At the ML-r2SCAN level, Ni₄Sc₃ (space group R3̄) shows an interband contribution to ε_2 at 2 eV of 18.4.
At the ML-r2SCAN level, NiZr₆Te₂ (space group P6̄2m) shows a D_calc of 7.49 g/cm³.
At the ML-r2SCAN level, RhScO₄ (space group P2₁/c) shows a modulus of hydrostatic compression of 184 GPa.
According to ML-r2SCAN+rVV10, NiNb₂Se₄S₂ (space group C2/m) has an average interband ε₂ between 800 and 2500 nm of 6.7.
At the ML-r2SCAN level, AgCo₄Zr₅ (space group P4/mmm) shows an interband contribution to ε_2 at 1.25 eV of 22.0.
According to ML-r2SCAN, Sb(CH3ON)2(HCO2)3 (space group C2) has a vibrational Helmholtz free energy at 600 K of 112 meV atom⁻¹.
At the ML-r2SCAN level, Hf3Zn2N (space group P4132) shows an E_coh per atom of 5.26 eV per atom.
According to ML-r2SCAN, Ba₆N₃H₂I (space group P3̄m1) has an electron effective mass along the c axis of 1.21 m_0.
According to ML-r2SCAN, IrTa₃Au₂ (space group P6₃/mmc) has a volume per atom of 17.1 A^3/atom.
According to ML-r2SCAN, AlMg₃Ca₂ (space group P6₃/mmc) has a Young's modulus (Y) of 62 GPa.
According to ML-r2SCAN+rVV10 and r2SCAN, SnZnAs₄Se₆S₆ (space group C2/m) has a polaronic hole mass of 1.43 m_0.
According to ML-r2SCAN, ScGa3Au (space group Cm) has an interband contribution to ε_2 at 1.25 eV of 40.9.
At the ML-HSE06 level, the Liᵢ defect in InLi₅Te₃ (space group R3̄) (remark: further charges may be stable) shows a (+/0) donor level below the conduction band of 0.09 eV.
According to ML-r2SCAN, Zn₄MgY₂Ge₃ (space group P4̄m2) has a R_min at the reflectivity dip of 52.1 %.
According to ML-r2SCAN+rVV10, Pu₃Ca₃K₆TeS₁₄ (space group P2/m) has a hole density-of-states effective mass of 2.85 m_0.
According to ML-r2SCAN, the (001) face of gamma-V₂Cu₂O₇ has a position of filled surface states above the valence band edge of 0.170 eV.
According to ML-r2SCAN, HfIn₃K₃S₈ (space group P2₁/m) has a c-axis hole mass m_h,c of 7.0 m_0.
According to ML-r2SCAN, Pb₂Os₅Na₃ (space group P2/m) has a Pugh's ratio B/G of 2.29.
According to ML-r2SCAN, Ir₃RuLa₂ (space group P6₃/mmc) has a width of the energy range where the principal components of Re ε differ in sign of 0.000 eV.
At the ML-r2SCAN+rVV10 level, ordered Cs₀.₅K₀.₅Fe₃Te₃ (space group P6₃/m) shows an interband contribution to ε_2 at 2 eV of 7.1.
At the ML-r2SCAN level, Ca3AlCNBr2 (space group Pnma) shows a minimum lattice thermal conductivity of 0.89 W/m·K.
At the ML-r2SCAN+rVV10 shifted to the HSE06 gap level, C₃₄H₂₈CaIn₂O₈P₂ (space group C2) shows an Abbe number of 25.8.
According to ML-r2SCAN, ordered Mg₀.₂Zn₀.₈O (space group I4/m) has a vibrational Helmholtz free energy at 600 K of -66 meV atom⁻¹.
According to ML-r2SCAN, EuLa₂Se₄ (space group I4̄2d) has an in-plane electron effective mass m*_ab of 0.78 m_0.